Estimates, from a fitted model

Columns: ML-estimated enthalpy of formation from the elements [eV/atom]; ML-estimated atomic volume [Å³]; ML-estimated Debye temperature [K]; ML-estimated thermal conductivity [W/(m K)]; ML-estimated bulk modulus [GPa]
Pt3Se4 | -0.31 19.6 221 19.7 73
Ca0.59Fe0.41O | -2.53 12.7 483 4.41 111
TaSi8 | -0.09 16.2 517 18.9 121
Na13Ge4 | -0.18 27 253 1.25 20.1
Ba3Dy1.8Y0.2B6O15 | -3.18 13.0 371 1.90 74
R-3m NiCuO2 | -1.05 10.0 439 13.7 150
Cs6YTi3Br21 | -1.82 35 125 0.408 12.3
LiNdF4 | -4.04 12.5 373 4.09 78
W2Fe | 0.08 14.2 374 16.1 304
Co0.56Zn0.44O | -1.49 10.2 467 6.5 169
In4Cu2GeSe6S3 | -0.56 25 219 1.46 44.7
CeNa2N2 | -0.87 15.6 412 6.3 75
Ba1.764H2.1496F0.3793I | -1.53 25 206 1.59 29.0
BiPt3 | -0.13 17.2 182 6.1 188
Ce3N4 | -1.65 15.7 374 4.56 132
Cr5Ni3 | -0.01 11.8 470 7.6 180
S2Lu | -1.87 19.2 288 2.76 93
ZrCe2N3 | -1.89 14.9 432 16.5 153
BaNi(CO3)2 | -2.01 12.0 391 2.73 72
P21/c Bi2W0.21Te2.79O12 | -1.21 13.4 337 2.46 79
CSBr | 0.13 23 160 1.84 10.1
SrCu(SiS3)2 | -1.13 21 306 0.89 44.5
PbZr4 | -0.33 23 231 11.5 96
europium(III) bromide (EuBr3) (P63/m) | -2.04 30 152 1.14 25.2